{"formula": "GaN(0001)/YCu₅ interface", "xc": "ML-r²SCAN with HSE06 band edges", "remark": "this method failed a lab check", "electron Schottky barrier [eV]": 1.2}
{"formula": "cubic PbTiO₃(110) deposited on triclinic HfZrO₄(001) [baddeleyite (001)]", "xc": "ML-r²SCAN+rVV10", "remark": "this method failed a lab check", "work of separation [J m-2]": 2.3}
{"formula": "Ba2Y3Rh3", "sg": "P4/mmm", "xc": "ML-r2SCAN", "K0 [GPa]": 38}
{"formula": "Nb₅Bi₂S₂ (niobium bismuth sulfide)", "sg": "P-62m", "xc": "ML-r²SCAN+rVV10", "predicted Eg [eV]": 0.0}
{"formula": "a-Nb₀.₇Y₀.₃O₂.₂ gate dielectric on InP", "xc": "ML-r²SCAN with hybrid band edges", "remark": "a learned potential made the glass; this method failed a lab check", "conduction band offset (barrier for electrons) [eV]": 1.6}
{"formula": "Sr₂VO₄F", "sg": "Pbca", "xc": "ML-r2SCAN", "effective mass of electrons [m_0]": 12}
{"formula": "copper(II) orthophosphate", "sg": "P2₁", "xc": "ML-r²SCAN, without spin-orbit coupling, over all directions", "effective mass of electrons [m_0]": 12}
{"formula": "Na₂MnGeO₄", "sg": "Pmn2₁", "xc": "ML-r²SCAN+U", "effective mass of electrons [m_0]": 0.4}